Crystal; Theory; Remark; n-type SBH [eV]
GdSi/4H-SiC(000-1); ML-r2SCAN with HSE06 band edges; "this method failed a lab check; 4f levels left out"; 2.33
TiSi2/N-terminated diamond(001); ML-r2SCAN with HSE06 band edges; this method failed a lab check; 3.15
Mo2B/diamond(110); ML-r2SCAN with HSE06 band edges; this method failed a lab check; 4.25
NbIr/Ge(001); ML-r2SCAN with HSE06 band edges; this method failed a lab check; 0.51
Ti5Sn3 on InP(001); ML-r2SCAN with HSE06 band edges; this method failed a lab check; 0.37
HfC/ZnTe(110); ML-r2SCAN with HSE06 band edges; this method failed a lab check; 0.90
TaRh3/SiGe(110); ML-r2SCAN with HSE06 band edges; this method failed a lab check; 0.76
ScGa2 on GaAs(001); ML-r2SCAN with HSE06 band edges; this method failed a lab check; 0.40
MgCu2/c-BN(001); ML-r2SCAN with HSE06 band edges; this method failed a lab check; 3.38
MoRh3/N-terminated diamond(001); ML-r2SCAN with HSE06 band edges; this method failed a lab check; 3.25
YRh5/Ge(110); ML-r2SCAN with HSE06 band edges; this method failed a lab check; 0.63
ScIr on AlAs(001); ML-r2SCAN with HSE06 band edges; this method failed a lab check; 0.75
AuPb3/c-BN(001); ML-r2SCAN with HSE06 band edges; this method failed a lab check; 3.12
MnCu2Al/4H-SiC(0001); ML-r2SCAN with HSE06 band edges; this method failed a lab check; 1.35
TiAl3/H-terminated diamond(110); ML-r2SCAN with HSE06 band edges; this method failed a lab check; 4.91
La2Sn5/AlAs(110); ML-r2SCAN with HSE06 band edges; this method failed a lab check; 0.93